Ga impurity in Cu at T = 400 K / ML-DFT-r2SCAN / free energy of solute segregation to grain boundaries -0.23 eV